Machine-learned estimates follow: all values approximate what the named method would give, and none is a calculation or measurement. Some random noise has been added.

The ML-DFT-HSE06 prediction for the binding energy of the complex (neutral pair from neutral constituents, positive = bound) of interstitial Cl next to interstitial Cu in wurtzite ZnO (P63mc) is 3.0 eV.
At the ML-DFT-HSE06 level, the binding energy of the complex (isolated defects minus complex) for neutral pair from neutral constituents for a nickel interstitial defect paired with a manganese interstitial defect (Ni_i–Mn_i) in alpha-Al2O3 is 0.88 eV.
In the ML-DFT-HSE06 description of the Vac_In–Y_In complex in ZB InP, the binding energy of the complex (> 0 is attractive) for neutral pair from neutral constituents is 0.10 eV.
In ML-DFT-r2SCAN, the interface segregation energy (lowest-energy interface site minus semiconductor bulk site) associated with the a-Lu₀.₈Nb₀.₂O₁.₇/Ge(001) interface with an extra Ta atom between lattice sites (remark: an idealized interface; a learned potential made the glass) is about -4.4 eV.
Q: What is the ML-DFT-HSE06 association energy (positive = bound) for neutral pair from neutral constituents for a V_{B}-F_{N} pair in hexagonal BN? A: 8.6 eV.
The table lists the ML-DFT-r2SCAN segregation energy (minimum dopant energy over interface sites minus its energy within the semiconductor) for an interstitial Al atom at the interface between Ti₂AlN (MAX phase) and Si(110) (remark: an idealized interface) as -2.75 eV.
For a system consisting of a nearest-neighbor V_B–Au_B pair in cubic BAs, the ML-DFT-HSE06 E_bind for neutral pair from neutral constituents (energy cost of separating the pair) is 1.4 eV.
Going by ML-DFT-r2SCAN, the segregation energy (dopant energy at the best interface site minus that inside the semiconductor) for S on a host lattice site sitting between the PtGe film and the Si(111) surface (remark: an idealized interface) should be about -1.4 eV.
Result for a pair made of Pt substituting for Al and B substituting for Al in alpha-Al2O3, ML-DFT-HSE06 level, association energy for neutral defects (energy released on pairing): 1.23 eV.
ML-DFT-HSE06 | C on Ge's site next to Nb on Ge's site in diamond-cubic Ge (Fd-3m) | pair binding energy (energy released on pairing) for neutral pair from neutral constituents | 1.7 eV
